{"compound": "monoclinic Ge2 Mg5 N10 Sn3", "space_group": "P2_1, No. 4", "method": "ML-DFT-r2SCAN", "incompressibility [GPa]": 142}
{"compound": "C4H14Al2N2O10P2", "space_group": "P21/c", "method": "ML-r2SCAN+rVV10", "incompressibility [GPa]": 40.3}
{"compound": "tetragonal Ag6 Au1 Mg1", "space_group": "P4/mmm, No. 123", "method": "ML-DFT-r2SCAN", "incompressibility [GPa]": 101}
{"compound": "tetragonal Ba1 Ca3 Sc1", "space_group": "I4mm, No. 107", "method": "ML-DFT-r2SCAN", "incompressibility [GPa]": 17.1}
{"compound": "orthorhombic Br2 Cr1 F1", "space_group": "Immm, No. 71", "method": "ML-r2SCAN+U+rVV10", "incompressibility [GPa]": 31.7}
{"compound": "orthorhombic C5 Co9 Y6", "space_group": "Ama2, No. 40", "method": "ML-DFT-r2SCAN", "incompressibility [GPa]": 125}
{"compound": "hexagonal Ga2 Ru3 Y1", "space_group": "P6/mmm, No. 191", "method": "ML-DFT-r2SCAN", "incompressibility [GPa]": 168}
{"compound": "monoclinic Cd1 F8 Sc2", "space_group": "C2, No. 5", "method": "ML-DFT-r2SCAN", "incompressibility [GPa]": 77}